All values below are estimates from a machine-learned model of what the named method would give, not calculations or measurements. Some random noise has been added.

As for the Ta(110)/tetragonal zirconia-type HfO2(101) stack with 1 ML of F between the layers (remark: not checked against measurements), the relaxed separation work (lower of the values for leaving the impurity on the film or on the substrate) with ML-estimated r2SCAN comes out at 0.24 J/m2.
Using ML-estimated r2SCAN+rVV10, we find that the impurity-modified work of separation for Au(111)/monoclinic tungsten trioxide-type WO3(001) with F at a coverage of 0.60 ML between film and substrate (remark: this method failed a lab check: a work of adhesion's change between two substrates) is 0.8 J/m2.
For one Fe atom in an interstitial position sitting between the EuSi2 (ThSi2 type) film and the Ge(110) surface (remark: an idealized interface), ML-estimated r2SCAN gives the segregation energy per atom (most stable interface position minus a position inside the semiconductor) as about -4.58 eV.
The ML-estimated r2SCAN result for the segregation energy (negative when the best interface site is more stable than a site inside the semiconductor) of one Mn atom in an interstitial position at the plane of contact between Mo3Ge (A15) and Si(110) (remark: an idealized interface) is -2.5 eV.
The ML-estimated r2SCAN+rVV10 functional places the relaxed work of separation (cost per unit area of detaching the film, with the impurity on the more favourable face) for the Ir(001)/ruthenium diboride-type RuB2(110) interface with B impurities at 4.6e14 cm⁻² (remark: this method has passed no lab check, and failed one on pairs that react) at 4.25 J/m2.
In the ML-estimated r2SCAN description of the Rh(111)/monazite-type LaPO4(010) boundary decorated with 8.1 atoms/nm² of O (remark: not checked against measurements), the work of separation is 0.3 J/m2.
In ML-estimated HSE06, the defect-pair binding energy (all species neutral, positive for attraction) associated with the first-neighbour pair formed by Cd occupying one Sc site and Sc at an interstitial site in bixbyite Sc2O3 is 5.8 eV.
With the ML-estimated HSE06 functional, the defect binding energy (pair and separate parts all uncharged, positive means bound) for the 1NN complex of the In monovacancy with one Re atom in place of a host Ga atom in InGaZnO4 works out to 2.86 eV.
What does ML-estimated HSE06 give for the overall binding energy of a vacancy with one Sn and two Te on neighbouring lattice sites in germanium (remark: all defects neutral)? about 5.16 eV.
